{"formula": "Sr2Sn3S8", "sg": "P-1", "case": "at 300 K", "xc": "ML-r²SCAN+rVV10", "κ_L (isotopically pure) [W/mK]": 2.16}
{"formula": "Al2TiVO6", "sg": "R3, no. 146", "case": "at 300 K", "xc": "ML-r²SCAN+U", "κ_L (isotopically pure) [W/mK]": 14.6}
{"formula": "ScGa3S6", "sg": "R3, no. 146", "case": "at 300 K", "xc": "ML-DFT (r2SCAN)", "κ_L (isotopically pure) [W/mK]": 1.88}
{"formula": "CaY2S4", "sg": "I-42d, no. 122", "case": "at 300 K", "xc": "ML-DFT (r2SCAN)", "κ_L (isotopically pure) [W/mK]": 1.80}
{"formula": "KTl2YCl6", "sg": "P2_1/c, no. 14", "case": "at 300 K", "xc": "ML-r²SCAN+rVV10", "κ_L (isotopically pure) [W/mK]": 0.36}
{"formula": "K2Mg3SiP4", "sg": "C222, no. 21", "case": "at 300 K", "xc": "ML-r²SCAN+rVV10", "κ_L (isotopically pure) [W/mK]": 2.00}
{"formula": "Zn2Si2SbAs3", "sg": "C2, no. 5", "xc": "ML-DFT (r2SCAN)", "r2SCAN-BTE orientationally averaged lattice thermal conductivity at 300 K in the isotopically pure limit [W/mK]": 17.1}
{"formula": "La2InGaO6", "sg": "P2_1/c, no. 14", "case": "at 300 K", "xc": "ML-DFT (r2SCAN)", "κ_L (isotopically pure) [W/mK]": 4.1}